Estimates, from a fitted model

# ML-estimated atomic volume [Å³]; ML-estimated thermal conductivity [W/(m K)]; ML-estimated Debye temperature [K]; ML-estimated maximum zone-centre phonon frequency [cm⁻¹]; ML-estimated Young's modulus [GPa]
Cs4S7Sb2Zn2 | 31.6 0.70 158 392 22.9
TiCrSi | 13.85 10.6 568 439 252
Be2Ir3 [Cmcm] | 11.70 39.8 362 516 322
KSrP3O9 [P-1] | 14.17 1.33 395 1222 62
Li3Zn12Cd3As2P9 | 18.38 2.09 340 356 100
Ce2Te | 31.8 3.60 181 135 64
K2Zn5P4 | 20.8 2.48 318 318 74
Al3Ga2MoCl3O8 | 16.23 3.55 395 924 83
CeP2H2NO6 | 11.98 2.48 403 2217 77
InOBr0.34Cl0.66 | 20.0 3.87 226 640 52
SbSe7BiF6 | 22.7 0.66 176 433 27.8
CuCrC2S6 | 18.78 2.26 282 1156 43.3
SrZnAsHO5 | 11.91 1.77 397 1799 102
Ga0.01Al0.99As | 22.7 47.6 391 375 104
LiNdSe2 | 24.4 1.91 246 241 63
NbGaW2O8 | 11.03 3.09 499 864 243
B11SbAs3S22 | 21.5 2.44 235 947 25.4
RbLi2(AlH4)3 | 13.14 3.11 370 1858 24.3
Mn4Al3 | 13.64 16.1 521 390 190
Ag2CaSiS2Se2 | 22.4 0.478 202 499 41.3
YbGa5Ru | 17.38 20.7 291 272 130
TlCo2 | 14.47 11.1 219 219 91
Li0.99Na0.01AlSe2 | 22.9 4.27 279 397 46.5
LiBa2Al(WN2)4 | 12.65 6.5 412 881 248
Hg2As3Pb3ClO12 | 15.72 0.87 227 880 58
K5GeBi3 | 38.3 0.66 139 200 20.6
CsLi6O6Y | 11.52 2.15 507 671 118
Sr3B3Pb2ClO9 | 15.15 1.28 306 1336 74
CoGe4 [Aea2] | 16.27 21.1 366 275 155
Rb2CeSc2Cl11 | 29.2 0.87 197 331 25.8
La0.2Sc0.8 | 27.2 9.9 266 211 65
Cs2CdTe2 | 44.6 0.55 112 151 17.7